Approximate values: calculated results with some random noise added.

Question: For P63/mmc AgCoO2(0001) on P63/mmc MoSe2(0001), what is the conduction-band offset (film minus the substrate) in approximate r2SCAN+rVV10 with HSE06 band edges? Answer: about 0.81 eV.
Method: approximate HSE; property: complex binding energy for neutral defects (> 0 is attractive); structure: the Mg-Mg pair (MgZn–MgZn) in B4 ZnO; value: about 0.05 eV.
Approximate r²SCAN predicts the E_seg at the most stable site for W with Ir in solid solution (600 K) to be about -2.3 eV.
Q: What is the approximate HSE complex binding energy for neutral defects (> 0 is attractive) for the vacancy-Mg pair (VAs–MgGa) in cubic GaAs (remark: v_As can rearrange into a lower defect)? A: 2.14 eV.
If approximate PBE0 is used for the vacancy-Hf pair (VAl–HfAl) in w-AlN, the resulting (+1/0) level relative to the valence band maximum is 1.69 eV.
Within the approximate r²SCAN approximation, the complex binding energy for N_O (q = 0) + V_In (q = 0) → (N_O–V_In) (q = 0) (> 0 is attractive) for N on O's site next to a vacancy of In in InGaZnO4 (P2/m, an ordered alloy) (remark: the host may rearrange around v_In(0)) takes the value 3.12 eV.
As for F on O's site next to N on O's site in MgO (Fm-3m), the (+1/0) level relative to the valence band maximum with approximate HSE comes out at about 1.51 eV.
For the complex binding energy for C_O (q = -2) + Si_Zr (q = 0) → (C_O–Si_Zr) (q = -2) (> 0 is attractive) of C on O's site next to Si on Zr's site in monoclinic ZrO2 (P21/c), approximate PBE0 yields about 1.3 eV.
The entry for C substituting for Ge or Si at the interface between Si0.5Ge0.5 and the Ge(001) substrate (0.78×10¹⁴/cm²) (remark: the alloy is an ordered stand-in) records the approximate r²SCAN ΔE_seg (Si0.5Ge0.5 bulk → interface) as 0.0 eV.
The approximate r²SCAN prediction for the ΔG_seg (bulk → GB) of vanadium in Ir at 850 K is -0.47 eV.
